# Values estimated by a neural network for known or invented materials (not simulated directly)

1. amorphous Y₂O₃-Al₂O₃-Lu₂O₃ (molar ratio 56:23:21): ML-r2SCAN (remark: a learned potential made the glass) static dielectric constant ε_0 15.6
2. amorphous SnO₂–TiO₂–Al₂O₃–In₂O₃ (47.3 mol% SnO₂, 31.5 mol% TiO₂, 11.5 mol% Al₂O₃, 9.7 mol% In₂O₃): ML-r2SCAN (remark: a learned potential made the glass) static dielectric constant ε_0 16.0
3. amorphous SnO₂–WO₃–ZnO–Ga₂O₃ (38.1 mol% SnO₂, 37 mol% WO₃, 19 mol% ZnO, 5.8 mol% Ga₂O₃): ML-r2SCAN (remark: a learned potential made the glass) static dielectric constant ε_0 12.5
4. amorphous Hf₀.₅₇Al₀.₄₃O₀.₈₄N₀.₆₃: ML-r2SCAN (remark: a learned potential made the glass) static dielectric constant ε_0 17.8
5. amorphous Zr47Hf47La6 oxynitride with 50% N: ML-r2SCAN (remark: a learned potential made the glass) static dielectric constant ε_0 27.3
6. amorphous Sb₃₅Ge₂₈S₂₅Se₁₂: ML-r2SCAN (remark: a learned potential made the glass) static dielectric constant ε_0 24.9
7. amorphous Se₄₁Ge₃₃Ga₂₂Sb₄: ML-r2SCAN (remark: a learned potential made the glass) static dielectric constant ε_0 18.4
8. amorphous N₃₄Si₆₆ (mass density 2.230 g cm⁻³): ML-r2SCAN (remark: a learned potential made the glass) static dielectric constant ε_0 12.0
9. amorphous Co72Ta28 oxide: ML-r2SCAN (remark: a learned potential made the glass) static dielectric constant ε_0 15.4
10. amorphous HfO₂–Al₂O₃–Ta₂O₅ (58.2 mol% HfO₂, 28.4 mol% Al₂O₃, 13.5 mol% Ta₂O₅): ML-r2SCAN (remark: a learned potential made the glass) static dielectric constant ε_0 14.9
11. amorphous Si₀.₇₄Hf₀.₂₆O₀.₄₄N₁.₀₄: ML-r2SCAN (remark: a learned potential made the glass) static dielectric constant ε_0 11.0
12. amorphous HfO₂–B₂O₃–Ta₂O₅ (63 mol% HfO₂, 20.5 mol% B₂O₃, 16.4 mol% Ta₂O₅): ML-r2SCAN (remark: a learned potential made the glass) static dielectric constant ε_0 13.8
13. amorphous Al59Lu30Zr11 oxide: ML-r2SCAN (remark: a learned potential made the glass) static dielectric constant ε_0 12.0
14. amorphous B₂O₃-Al₂O₃-Sc₂O₃ (molar ratio 49:44:7): ML-r2SCAN (remark: a learned potential made the glass) static dielectric constant ε_0 6.42
15. amorphous WO₃–ZnO–In₂O₃–MgO (48 mol% WO₃, 27.4 mol% ZnO, 14.3 mol% In₂O₃, 10.3 mol% MgO): ML-r2SCAN (remark: a learned potential made the glass) static dielectric constant ε_0 12.7
16. amorphous Si78B22 oxynitride with 64% N: ML-r2SCAN (remark: a learned potential made the glass) static dielectric constant ε_0 6.37